Estimated by a model fitted to DFT

Al(111) on Y2SiO5(−111) (X2 oxyorthosilicate structure) / ML-r2SCAN+rVV10 (remark: this method failed a lab check: a work of adhesion's change between two substrates) / work of separation 1.15 J/m²